Estimated by a model fitted to DFT

At the ML-predicted r2SCAN+rVV10 level, SnO(001)/KSmS2(10-14) shows a work of separation (WoS) of 0.3 J/m².

At the ML-predicted r2SCAN+rVV10 level, hexagonal Co(10-11)/RbLuO2(0001) (remark: this method failed a lab check: work of separation) shows a work of separation (WoS) of 0.6 J/m².

At the ML-predicted r2SCAN+rVV10 level, Zr3Al3C5(0001)/ZnTe(111)A (remark: this method failed a lab check: work of separation) shows a work of separation (WoS) of 1.1 J/m².

At the ML-predicted r2SCAN+rVV10 level, Ti2GaN(0001)/LaMg3(111) shows a work of separation (WoS) of 2.8 J/m².

According to ML-predicted r2SCAN+rVV10, ScSe(100)/Ta2B(101) has a work of separation (WoS) of 2.7 J/m².

According to ML-predicted r2SCAN+rVV10, Cu(001) on SnO2(100) (rutile structure) (remark: this method failed a lab check: a work of adhesion's change between two substrates) has an interfacial cleavage energy of 1.4 J/m².

At the ML-predicted r2SCAN+rVV10 level, ScPt(110)/InP(100) (remark: this method failed a lab check: work of separation) shows a work of separation (WoS) of 2.1 J/m².

According to ML-predicted r2SCAN+rVV10, Pb(100)/Cr3C2(001) has a work of separation (WoS) of 2.1 J/m².

At the ML-predicted r2SCAN+rVV10 level, LaMg3(111)/GdAlO3(110) (remark: this method failed a lab check: work of separation) shows a work of separation (WoS) of 1.9 J/m².

At the ML-predicted r2SCAN+rVV10 level, Pd(100)/ScSi(111) shows a work of separation (WoS) of 4.3 J/m².

According to ML-predicted r2SCAN+rVV10, Ni2Si(100)/GaP(111)B (remark: this method failed a lab check: work of separation) has a work of separation (WoS) of 2.9 J/m².

According to ML-predicted r2SCAN+rVV10, TaN(11-20) [P-6m2]/Nb(100) has a work of separation (WoS) of 4 J/m².

At the ML-predicted r2SCAN+rVV10 level, Pm-3m AuZn(100) on P21 HfZrO4(001) [ferroelectric hafnia (100)] (remark: this method failed a lab check: work of separation) shows a work of separation (WoS) of 1.2 J/m².

At the ML-predicted r2SCAN+rVV10 level, PdP2O6(010)/AlSb(110) shows a work of separation (WoS) of 0.9 J/m².

At the ML-predicted r2SCAN+rVV10 level, LaNi2(100)/YZn(100) shows a work of separation (WoS) of 2.8 J/m².

At the ML-predicted r2SCAN+rVV10 level, KBr(110)/ZnWO4(010) shows a work of separation (WoS) of 0.4 J/m².

At the ML-predicted r2SCAN+rVV10 level, Cmcm LaRh(010) on P63/mmc RhTe(10-10) shows a work of separation (WoS) of 1.7 J/m².

According to ML-predicted r2SCAN+rVV10, YH2(110)/Ga(111) has a work of separation (WoS) of 1.7 J/m².

According to ML-predicted r2SCAN+rVV10, Ti(10-11)/Re(10-10) has a work of separation (WoS) of 5.5 J/m².

At the ML-predicted r2SCAN+rVV10 level, rock-salt NbN(100)/Pd16S7(110) shows a work of separation (WoS) of 2 J/m².

At the ML-predicted r2SCAN+rVV10 level, P4/mmm PdHg(111) on P213 CoSi(100) shows a work of separation (WoS) of 3.1 J/m².

At the ML-predicted r2SCAN+rVV10 level, K2MgH4(001)/La2O2S(01-11) shows a work of separation (WoS) of 0.4 J/m².

At the ML-predicted r2SCAN+rVV10 level, Li(110) bonded to Li3PO4(110) (remark: this method failed a lab check: a work of adhesion's change between two substrates) shows an interfacial cleavage energy of 0.7 J/m².

According to ML-predicted r2SCAN+rVV10, LaMg3(111)/NbIr3(100) has a work of separation (WoS) of 3.9 J/m².